# Approximate values from a learned model for real and hypothetical materials (not calculations)

We ran ML-r²SCAN on Sr₂Pt₇AlSi₃ (I-4m2) and found that its interband ε2 at 0.75 eV is 35.5.

We ran ML-r2SCAN+rVV10 shifted to the HSE06 gap on Si₁₁H₁₀P₂O₅ (P-1) and found that its νd is 15.0.

We ran ML-r2SCAN+U on CsRb2YbCr2O8 (Cm) and found that its net magnetic moment μ is 0.099 Bohr magnetons per atom.

When Zr₂CrSe₃S₃ (P-42m) is calculated with ML-r2SCAN+rVV10, the volume dependence of the magnetic moment, ∂ln m/∂ln V is 0.31.

When gadolinium titanate (100) deposited on barium hexafluorosilicate (10-10) is calculated with ML-r2SCAN+rVV10, the minimum interfacial distance is 2.21 Å.

When AcY4Zn5 (P4/mmm) is calculated with ML-r²SCAN, the Poisson's ratio is 0.266.

We ran ML-r²SCAN on Dy₂Nb₃Ge₁₃Ir₁₂ (P6/mmm) and found that its reflectivity at 633 nm is 48.9 %.

We ran ML-r2SCAN+SOC on Pb₅Br₂F₈ (R3m) and found that its conduction-band spin splitting is 29.5 meV.